Estimates, from a fitted model

For each compound: ML-estimated volume modulus [GPa]; ML-estimated atomic volume [Å^3]
Rb3BaLaP4O14 is 44.3, 16.58
Mg8Cu5 is 65, 17.47
SrEuFe4Sb4 is 51, 22.2
Pd2Ta3N (P4_132, cubic) is 279, 14.18
AuF is 28.6, 17.42
NaGaS2 (R-3m, rhombohedral) is 43.4, 20.8
La3Rh2 is 59, 26.4
Hf0.6Ta0.4C0.99 is 284, 11.82